Q: What does ML-DFT (r2SCAN) give for LaAu3 [P-6m2]?
A: The plasma energy ħω_p is 4.59 eV.

Task: estimate the ML-r2SCAN+rVV10 result for In₃Dy₄Te₆S₃ [P2₁3, cubic].
Answer: plasma energy ħω_p 1.14 eV

Task: estimate the ML-DFT (r2SCAN) result for PtTeS [P3m1, trigonal].
Answer: plasma energy ħω_p 2.52 eV

Q: What does ML-DFT (r2SCAN) give for Ce3TlC [Pm-3m]?
A: The plasma energy ħω_p is 1.84 eV.

Q: What does ML-DFT (r2SCAN) give for Mo₄Hf [C2/m, monoclinic]?
A: The plasma energy ħω_p is 5.94 eV.

Q: What does ML-DFT (r2SCAN) give for Cu₄PtY₅ [P4/mmm, tetragonal]?
A: The plasma energy ħω_p is 4.77 eV.

Q: What does ML-DFT (r2SCAN) give for Ga₅NbTi₆ [P2/m, monoclinic]?
A: The plasma energy ħω_p is 2.17 eV.

Task: estimate the ML-DFT (r2SCAN) result for BiHg₅ [P4/mmm, tetragonal].
Answer: plasma energy ħω_p 6.57 eV

Q: What does ML-DFT (r2SCAN) give for Sn₅Tb₄La₆Te₂₅ [Pbam, orthorhombic]?
A: The plasma energy ħω_p (r2SCAN) is 1.13 eV.

Task: estimate the ML-DFT (r2SCAN) result for Ga₅V₂N₅ [Cmmm, orthorhombic].
Answer: plasma energy ħω_p 2.62 eV

Task: estimate the ML-DFT (r2SCAN) result for SmPdP [P63/mmc].
Answer: plasma energy ħω_p 2.66 eV

Task: estimate the ML-DFT (r2SCAN) result for Hf₃CS₂ [I4/mmm, tetragonal].
Answer: plasma energy ħω_p 5.26 eV